| formula | symmetry | case | method | remark | result |
|---|---|---|---|---|---|
| β-Al0.5In0.5GaO3/β-Al0.25In0.5Ga1.25O3 interface, coherently strained to (−201)-oriented β-Al0.5In0.5GaO3 | - | - | an ML model of a dielectric-dependent hybrid with spin–orbit coupling | this method failed a lab check | conduction band offset ΔEc (positive if lower in the first layer) -0.13 eV |
| orthorhombic AuCu3La2 | Fmmm | - | ML-r²SCAN | - | shear elastic modulus 14.7 GPa |
| Sc12V6Te13Se5 | P-31m | - | ML-r²SCAN+rVV10 | - | predicted band gap 0.00 eV |
| monoclinic LaCo2Pd8(11-2) surface | C2/m | - | ML-r²SCAN | - | work function φ 4.31 eV |
| tetragonal MgPaCAs | P4/nmm | C vacancy (V_C) diffusion, path: the easiest | ML-r²SCAN on a learned potential's paths | - | migration energy 1.98 eV |
| CsYSiS4 | P21 | (100) surface | ML-r²SCAN | - | surface energy per unit area 0.20 J/m2 |
| FeCo14Ni8Ge2 | I4/mmm | - | ML-r²SCAN | - | incompressibility 205 GPa |
| Fm-3m YSe(100) on Fm-3m VN(100) | - | - | ML-r²SCAN+rVV10 | this method failed a lab check | work of separation per unit area 1.25 J/m2 |
| Nb3Pb/c-BN (001) metal-semiconductor junction | - | - | ML-r²SCAN with HSE06 band edges | this method failed a lab check | φBn 3.49 eV |
| Y3U2Ni4 | C2/m | (20-3) surface | ML-r²SCAN | - | surface energy per unit area 1.26 J/m2 |
| monoclinic Sb2NiSe7 | C2/m | V_Ni⁰, Ni-rich | ML-r²SCAN+rVV10 | - | energy of formation 1.82 eV |
| La3Se4/AlGaN2 (0001) metal-semiconductor junction | - | - | ML-r²SCAN with HSE06 band edges | this method failed a lab check | φBn 0.51 eV |
| tetragonal Ca2CuF6 | P42/mnm | - | ML-r²SCAN+U | - | CBM effective mass 37 m0 |
| single-layer PtTe2 supported on Re (0001) | - | - | ML-r²SCAN+rVV10 | - | work per unit area to rigidly separate the interface 1.73 J/m2 |
| a-SiO2/a-HfO2 interface with Cs–Y oxide interlayer (cation ratio 50:50) | - | - | ML-r²SCAN | a learned potential made the glass; this method failed a lab check; the HfO2 is largely crystalline | change in threshold voltage -1.211 V |
| orthorhombic SnCdSe3 | C2221 | - | ML-r²SCAN+rVV10 | - | formation energy from the elements -0.50 eV/atom |